Surrogate-model predictions

Formula & Theory & Remark & Interfacial work of separation [J/m^2] \\
\hline
hexagonal FeSn(0001)/cubic Sc3InN(111) stack & ML-estimated r2SCAN+rVV10 & - & 3 \\
orthorhombic ScSi(010)/trigonal Pr2O2S(01-11) stack & ML-estimated r2SCAN+rVV10 & this method failed a lab check: work of separation & 1.3 \\
Pm-3m KMgH3(110) on P63/mmc CuScO2(11-20) & ML-estimated r2SCAN+rVV10 & - & 1.2 \\
cubic YPt3(110)/B2 HoHg(110) stack & ML-estimated r2SCAN+rVV10 & - & 3.8 \\
full-Heusler Co2FeAl(110)/cubic ZrMo2(110) stack & ML-estimated r2SCAN+rVV10 & - & 4.2 \\
face-centered cubic Pd(111)/tetragonal Mo2N(101) stack & ML-estimated r2SCAN+rVV10 & - & 4.8 \\
cubic ScPt(111)/cubic LuMg(111) stack & ML-estimated r2SCAN+rVV10 & - & 3.5 \\
P-1 HfZrO4(001) [baddeleyite (001)] on R-3m NaN3(01-12) & ML-estimated r2SCAN+rVV10 & - & 0.8 \\
TiAl3-type NbGa3(101)/hexagonal NbN(10-11) stack & ML-estimated r2SCAN+rVV10 & - & 3.2 \\
C2/m CuAl(11-2) on Pmmn CuTe(001) & ML-estimated r2SCAN+rVV10 & - & 0.7 \\
cubic Laves phase YPt2(100)/hexagonal Ru(0001) stack & ML-estimated r2SCAN+rVV10 & - & 3.5 \\
cubic CsAu(110)/cubic PbS(110) stack & ML-estimated r2SCAN+rVV10 & - & 0.7 \\
α-Ta(100)/monoclinic Nb2Se(100) stack & ML-estimated r2SCAN+rVV10 & - & 3.1 \\
cubic VH2(111)/antifluorite Ir2P(111) stack & ML-estimated r2SCAN+rVV10 & - & 2.8 \\
Cmc21 Bi2SiO5(110) on P212121 GeF2(100) & ML-estimated r2SCAN+rVV10 & - & 1 \\
Cu3Au-type HfIr3(100)/cubic GaP(100) stack & ML-estimated r2SCAN+rVV10 & this method failed a lab check: work of separation & 4.4 \\
P21/m MoTe2(001) on Cmcm YGe(001) & ML-estimated r2SCAN+rVV10 & - & 0.9 \\
orthorhombic Ag2SeO4(001)/tetragonal SrAu2O4(100) stack & ML-estimated r2SCAN+rVV10 & - & 1.6 \\
orthorhombic CaZrO3(100)/orthorhombic Sc2Te3(001) stack & ML-estimated r2SCAN+rVV10 & - & 1.4 \\
α-Al(100)/chalcopyrite-type ZnSnSb2(100) stack & ML-estimated r2SCAN+rVV10 & this method failed a lab check: work of separation & 0.9 \\
P63/mmc CuS(0001) on P63/mmc Hf(10-11) & ML-estimated r2SCAN+rVV10 & - & 3.5 \\
cubic TiRu(100)/trigonal CaIr2P2(10-10) stack & ML-estimated r2SCAN+rVV10 & this method failed a lab check: work of separation & 3.2 \\
half-Heusler NbFeSb(110)/orthorhombic Ba2In2O5(100) stack & ML-estimated r2SCAN+rVV10 & - & 2.8 \\
tetragonal FePd(101)/tetragonal HgCdTe2(100) [zincblende (110)] stack & ML-estimated r2SCAN+rVV10 & this method failed a lab check: work of separation & 1.6 \\